According to ML-r²SCAN, the a-SiO2/a-HfO2 heterostructure with a ternary oxide interlayer of 50 cation% In and 50 cation% Yb at a cation sheet density of 3.6×10¹⁴ cm⁻² (remark: a learned potential made the glass; this method failed a lab check; the HfO2 is largely crystalline) has a ΔVth of -0.17 V.

According to ML-r²SCAN, an amorphous SiO2/HfO2 stack with an oxide layer whose cations are 75% dysprosium and 25% rubidium (remark: a learned potential made the glass; this method failed a lab check; the HfO2 is largely crystalline) has a ΔVth of -0.80 V.

According to ML-r²SCAN, amorphous SiO2/HfO2 with an oxide layer of 75% Sn and 25% V (remark: a learned potential made the glass; this method failed a lab check; the HfO2 is largely crystalline) has a ΔVth of -0.08 V.

At the ML-r²SCAN level, a stack with Po oxide between amorphous SiO2 and amorphous HfO2 at a coverage of 3.6×10¹⁴ cations/cm² (remark: a learned potential made the glass; this method failed a lab check; the HfO2 is largely crystalline) shows a ΔVth of -0.84 V.

According to ML-r²SCAN, amorphous SiO2/HfO2 with an oxide layer of 75% Ag and 25% Hg (remark: a learned potential made the glass; this method failed a lab check; the HfO2 is largely crystalline) has a ΔVth of -0.88 V.

At the ML-r²SCAN level, an amorphous SiO2/HfO2 stack with an oxide layer whose cations are 75% lanthanum and 25% barium (remark: a learned potential made the glass; this method failed a lab check; the HfO2 is largely crystalline) shows a ΔVth of -0.89 V.

According to ML-r²SCAN, an amorphous SiO2/HfO2 stack with an oxide layer whose cations are 75% cerium and 25% yttrium (remark: a learned potential made the glass; this method failed a lab check; the HfO2 is largely crystalline) has a ΔVth of -0.46 V.

According to ML-r²SCAN, amorphous SiO2/HfO2 with an oxide layer of 75% Ac and 25% Pm (remark: a learned potential made the glass; this method failed a lab check; the HfO2 is largely crystalline) has a ΔVth of -0.59 V.

According to ML-r²SCAN, an amorphous SiO2/HfO2 stack with an oxide layer whose cations are 50% barium and 50% phosphorus (remark: a learned potential made the glass; this method failed a lab check; the HfO2 is largely crystalline) has a ΔVth of -0.85 V.

At the ML-r²SCAN level, amorphous SiO2/HfO2 with an oxide layer of 75% Mg and 25% Na (remark: a learned potential made the glass; this method failed a lab check; the HfO2 is largely crystalline) shows a ΔVth of -0.75 V.

According to ML-r²SCAN, amorphous SiO2/HfO2 with an oxide layer of 50% Pm and 50% Sm, at 10.9×10¹⁴ cations/cm² (remark: a learned potential made the glass; this method failed a lab check; the HfO2 is largely crystalline) has a ΔVth of -0.53 V.

According to ML-r²SCAN, amorphous SiO2/HfO2 with an oxide layer of 75% Ca and 25% Gd (remark: a learned potential made the glass; this method failed a lab check; the HfO2 is largely crystalline) has a ΔVth of -0.78 V.

At the ML-r²SCAN level, an amorphous SiO2/HfO2 stack with an oxide layer whose cations are 75% cerium and 25% germanium (remark: a learned potential made the glass; this method failed a lab check; the HfO2 is largely crystalline) shows a ΔVth of -0.47 V.

At the ML-r²SCAN level, an amorphous SiO2/HfO2 stack with an oxide layer whose cations are 50% carbon and 50% calcium (remark: a learned potential made the glass; this method failed a lab check; the HfO2 is largely crystalline) shows a ΔVth of -0.77 V.

At the ML-r²SCAN level, an amorphous SiO2/HfO2 stack with an oxide layer whose cations are 50% tin and 50% ytterbium (remark: a learned potential made the glass; this method failed a lab check; the HfO2 is largely crystalline) shows a ΔVth of -0.11 V.

According to ML-r²SCAN, amorphous SiO2/HfO2 with an oxide layer of 75% Dy and 25% B (remark: a learned potential made the glass; this method failed a lab check; the HfO2 is largely crystalline) has a ΔVth of -0.31 V.

At the ML-r²SCAN level, amorphous SiO2/HfO2 with an oxide layer of U (remark: a learned potential made the glass; this method failed a lab check; the HfO2 is largely crystalline) shows a ΔVth of -0.26 V.

According to ML-r²SCAN, a stack with Pa oxide between amorphous SiO2 and amorphous HfO2 at a coverage of 10.9×10¹⁴ cations/cm² (remark: a learned potential made the glass; this method failed a lab check; the HfO2 is largely crystalline) has a ΔVth of -0.21 V.

At the ML-r²SCAN level, an amorphous SiO2/HfO2 stack with an oxide layer whose cations are 50% magnesium and 50% tungsten (remark: a learned potential made the glass; this method failed a lab check; the HfO2 is largely crystalline) shows a ΔVth of -0.20 V.

According to ML-r²SCAN, an amorphous SiO2/HfO2 stack with an oxide layer whose cations are 75% tin and 25% barium (remark: a learned potential made the glass; this method failed a lab check; the HfO2 is largely crystalline) has a ΔVth of -0.44 V.

At the ML-r²SCAN level, an amorphous SiO2/HfO2 stack with an oxide layer whose cations are 50% lanthanum and 50% strontium (remark: a learned potential made the glass; this method failed a lab check; the HfO2 is largely crystalline) shows a ΔVth of -0.96 V.

At the ML-r²SCAN level, an amorphous SiO2/HfO2 stack with an oxide layer whose cations are 75% gadolinium and 25% polonium (remark: a learned potential made the glass; this method failed a lab check; the HfO2 is largely crystalline) shows a ΔVth of -0.72 V.

At the ML-r²SCAN level, an amorphous SiO2/HfO2 stack with an oxide layer whose cations are 75% tungsten and 25% cerium (remark: a learned potential made the glass; this method failed a lab check; the HfO2 is largely crystalline) shows a ΔVth of -0.39 V.

According to ML-r²SCAN, an amorphous SiO2/HfO2 stack with an oxide layer whose cations are 50% strontium and 50% uranium (remark: a learned potential made the glass; this method failed a lab check; the HfO2 is largely crystalline) has a ΔVth of -0.48 V.